Q: What does ML-r2SCAN+rVV10 shifted to the HSE06 gap give for AgK4LiPSb (space group Amm2)?
A: The efficiency of an ideal solar cell 0.5 μm thick by direct absorption is 18 %.

Task: estimate the ML-r2SCAN+U shifted to the HSE06 gap result for Co2O24P6Ti3W (space group C2/c).
Answer: efficiency of an ideal solar cell 0.5 μm thick by direct absorption 20 %

Q: What does ML-r2SCAN shifted to the HSE06 gap give for CuF6Ge (space group P-1)?
A: The efficiency of an ideal solar cell 0.5 μm thick by direct absorption is 0 %.

Task: estimate the ML-r2SCAN shifted to the HSE06 gap result for Ac2BaS4 (space group I-42d).
Answer: efficiency of an ideal solar cell 0.5 μm thick by direct absorption 1 %

Q: What does ML-r2SCAN+U shifted to the HSE06 gap give for CuF6Nb (space group P-1)?
A: The efficiency of an ideal solar cell 0.5 μm thick by direct absorption is 17 %.

Task: estimate the ML-r2SCAN shifted to the HSE06 gap result for O32PoSn7Sr16 (space group P2/m).
Answer: efficiency of an ideal solar cell 0.5 μm thick by direct absorption 0 %

Q: What does ML-r2SCAN shifted to the HSE06 gap give for SSc6Te12Zn4 (space group I-43m)?
A: The efficiency of an ideal solar cell 0.5 μm thick by direct absorption is 23 %.

Task: estimate the ML-r2SCAN shifted to the HSE06 gap result for In2SeSi (space group I-42d).
Answer: efficiency of an ideal solar cell 0.5 μm thick by direct absorption 29 %

Task: estimate the ML-r2SCAN shifted to the HSE06 gap result for Na2PdRh2S6 (space group C2/m).
Answer: efficiency of an ideal solar cell 0.5 μm thick by direct absorption 25 %

Task: estimate the ML-r2SCAN shifted to the HSE06 gap result for Al2GeO5 (space group P-1).
Answer: efficiency of an ideal solar cell 0.5 μm thick by direct absorption 0 %

Q: What does ML-r2SCAN shifted to the HSE06 gap give for As11Na3 (space group Pbcn)?
A: The efficiency of an ideal solar cell 0.5 μm thick by direct absorption is 21 %.

Q: What does ML-r2SCAN shifted to the HSE06 gap give for Mg4Se3Te (space group Pm-3m)?
A: The efficiency of an ideal solar cell 0.5 μm thick by direct absorption is 4 %.

Task: estimate the ML-r2SCAN+rVV10 shifted to the HSE06 gap result for Y2MoTe3O12 (space group Pnma).
Answer: efficiency of an ideal solar cell 0.5 μm thick by direct absorption 0 %

Q: What does ML-r2SCAN shifted to the HSE06 gap give for Cs4F8K3Rb (space group R-3m)?
A: The efficiency of an ideal solar cell 0.5 μm thick by direct absorption is 0 %.

Q: What does ML-r2SCAN shifted to the HSE06 gap + spin-orbit coupling give for IrO6PdSr2 (space group R3m)?
A: The efficiency of an ideal solar cell 0.5 μm thick by direct absorption is 27 %.

Task: estimate the ML-r2SCAN+rVV10 shifted to the HSE06 gap result for C3HClS3 (space group P21/c).
Answer: efficiency of an ideal solar cell 0.5 μm thick by direct absorption 4 %

Q: What does ML-r2SCAN+rVV10 shifted to the HSE06 gap give for MgNa2P2Zn (space group P-6m2)?
A: The efficiency of an ideal solar cell 0.5 μm thick by direct absorption is 23 %.

Task: estimate the ML-r2SCAN shifted to the HSE06 gap + spin-orbit coupling result for K2AlNpO6 (space group Fm-3m).
Answer: efficiency of an ideal solar cell 0.5 μm thick by direct absorption 9 %

Task: estimate the ML-r2SCAN shifted to the HSE06 gap result for Rb4BaAgAs3S8 (space group P-1).
Answer: efficiency of an ideal solar cell 0.5 μm thick by direct absorption 4 %

Q: What does ML-r2SCAN shifted to the HSE06 gap + spin-orbit coupling give for Br3HTl2 (space group C2/c)?
A: The efficiency of an ideal solar cell 0.5 μm thick by direct absorption is 3 %.

Task: estimate the ML-r2SCAN shifted to the HSE06 gap result for BaGe2O4 (space group I41/a).
Answer: efficiency of an ideal solar cell 0.5 μm thick by direct absorption 0 %

Task: estimate the ML-r2SCAN shifted to the HSE06 gap result for HgZn2Se3 (space group Fdd2).
Answer: efficiency of an ideal solar cell 0.5 μm thick by direct absorption 29 %

Task: estimate the ML-r2SCAN+rVV10 shifted to the HSE06 gap result for K4SeBr2 (space group I41/amd).
Answer: efficiency of an ideal solar cell 0.5 μm thick by direct absorption 2 %

Task: estimate the ML-r2SCAN shifted to the HSE06 gap result for AgO (space group I41/a).
Answer: efficiency of an ideal solar cell 0.5 μm thick by direct absorption 26 %